Machine-learning estimates, not calculations

ML-predicted r²SCAN+rVV10 run on Pm-3n Nb3Au(110) on Fm-3m Cu(111) finished: work of separation per unit area = 3.82 J m⁻²
ML-predicted r²SCAN+rVV10 run on Sr₂GeSe₄(100) on top of gallium antimonide (110) finished: work of separation per unit area = 0.63 J m⁻²
ML-predicted r²SCAN+rVV10 run on thallium(0001) on top of Y₆WO₁₂(112̄0) (remark: this method failed a lab check: work of separation) finished: work of separation per unit area = 0.67 J m⁻²
ML-predicted r²SCAN+rVV10 run on I-42d MgGeAs2(100) on Pbca PdSe2(001) finished: work of separation per unit area = 0.45 J m⁻²
ML-predicted r²SCAN+rVV10 run on Y₂BiO₂(001) on top of beryllium telluride (100) (remark: this method failed a lab check: work of separation) finished: work of separation per unit area = 1.81 J m⁻²
ML-predicted r²SCAN+rVV10 run on platinum(110) on top of mercuric fluoride (111) (remark: this method failed a lab check: work of separation) finished: work of separation per unit area = 1.41 J m⁻²
ML-predicted r²SCAN+rVV10 run on niobium disilicide (101̄0) on top of Ti₅Al₂C₃(0001) finished: work of separation per unit area = 4.01 J m⁻²
ML-predicted r²SCAN+rVV10 run on VTc(110) on top of palladium silicide (112̄1) finished: work of separation per unit area = 4.04 J m⁻²